Task: estimate the ML-HSE result for Cu2AsS4 in I-42m, tetragonal.
Answer: estimated band gap 0.0 eV

Q: What does ML-HSE give for InGaSe3F3 in P-4?
A: The estimated band gap is 1.7 eV.

Q: What does ML-HSE give for K3Ta2CuB3PtO14 in P2_1, monoclinic?
A: The estimated band gap is 3.2 eV.

Q: What does ML-HSE give for K2VBr4F2 in C2/m, monoclinic?
A: The estimated band gap is 2.3 eV.

Q: What does ML-HSE give for HfFePd6 in P4/mmm, tetragonal?
A: The estimated band gap is 0.0 eV.

Q: What does ML-HSE06+D3 give for Ir2S2O7 in Imm2?
A: The estimated band gap is 2.2 eV.

Task: estimate the ML-HSE06+D3 result for Mg2Be8C5 in I4/mmm, tetragonal.
Answer: estimated band gap 1.9 eV

Q: What does ML-HSE give for Mn4MgSeS2 in P2/m, monoclinic?
A: The estimated band gap is 1.4 eV.

Task: estimate the ML-HSE result for FrCuSnF6 in P-1.
Answer: estimated band gap 2.0 eV

Task: estimate the ML-HSE result for BaBePH in P3m1.
Answer: estimated band gap 2.2 eV

Task: estimate the ML-HSE result for BiMg2Se3F in C2/c, monoclinic.
Answer: estimated band gap 1.5 eV

Task: estimate the ML-HSE result for Nd3In2Sn3Mo4S11 in P4/n (remark: 4f levels left out).
Answer: estimated band gap 0.2 eV

Q: What does ML-HSE give for Li3Ti3Ta2Co5Ge5 in C2, monoclinic?
A: The estimated band gap is 1.8 eV.

Task: estimate the ML-HSE result for C2H4CdCl2N4 in P2_1/c, monoclinic.
Answer: estimated band gap 5.4 eV

Q: What does ML-HSE give for PdAl3O6 in Pna2_1, orthorhombic?
A: The estimated band gap is 2.0 eV.

Q: What does ML-HSE give for K12(PO5)(PO4)3 in P1?
A: The estimated band gap is 5.4 eV.